Rough figures, taken from calculations and perturbed at random

| crystal | system | functional | remark | result |
|---|---|---|---|---|
| silicon | C_Si-Te_Si pair | approximate HSE06 | - | complex binding energy with E_F at the valence band's top -0.37 eV |
| In0.5Ga0.5As, with In and Ga in alternate (001) planes (the real alloy is mostly random) | Be on Ga's site next to a vacancy of In | approximate HSE06 | Be_Ga–v_In(0) can rearrange into a lower defect; the host may rearrange around Be_Ga–v_In(0); Be_Ga–v_In can rearrange into a lower defect; v_In can rearrange into a lower defect | pair binding energy (Be_Ga(-1) + v_In(0) + h⁺ → Be_Ga–v_In(0)) 1.43 eV |
| bixbyite Y2O3 | Ca on Y's site next to Zr on Y's site | approximate HSE06 | - | binding energy with the Fermi level at the conduction band's bottom -0.08 eV |
| α-Al2O3 | Ca in place of one Al atom paired with a vacancy on the Al site | approximate HSE06 | Ca_Al–v_Al(+1) can rearrange into a lower defect; a lower state of Ca_Al–v_Al(+1) may be missing; Ca_Al–v_Al can rearrange into a lower defect; the host may rearrange around v_Al(+1); v_Al can rearrange into a lower defect | complex binding energy for total charge +1 1.95 eV |